# Output of a DFT surrogate for materials that may not exist

AgAuAl [Pnma], (0 0 1) surface / ML-r2SCAN meta-GGA / surface energy: 1.01 J/m²